- BiHf₂ (Cmcm): ML-r²SCAN SOC-corrected formation energy -0.1 eV per atom
- WSc4 (Pnnm): ML-r²SCAN imaginary part of the interband dielectric function at 0.75 eV 42